Output of a DFT surrogate for possibly hypothetical materials:

ML-DD-RSH-CAM predicts that interstitial Zn in CdZnS2 in Pna21 (remark: further charges may be stable) has a transition level above valence band (0/-1) of 3.5 eV. ML-r²SCAN+rVV10 predicts that orthorhombic Rb$_4$P$_3$ in No. 63 has a bulk modulus of 18 GPa. ML-r²SCAN+U+rVV10 gives K2MnGeBr6 in P-1 a hole mass of 1.0 m_e. ML-DFT-r2SCAN predicts that tetragonal CaBeO$_2$ in No. 122 has a static permittivity of 13. ML-r²SCAN+rVV10 predicts that monolayer SnS on Sb(01-12) has a unrelaxed work of separation of 0.4 J/m². ML-r²SCAN with HSE06 band edges predicts that a TiH$_2$/Si(001) stack (remark: this method failed a lab check) has an electron barrier of 0.3 eV. ML-r²SCAN+D3 predicts that amorphous Ga$_8$Ge$_{39}$Se$_{29}$S$_{24}$ (at.%) (remark: a learned potential made the glass) has a formation energy of -0.2 eV/atom. ML-r²SCAN+rVV10 predicts that PbWO$_4$(101) covered by Ru(0001) (remark: this method failed a lab check) has a work of separation of 0.9 J/m².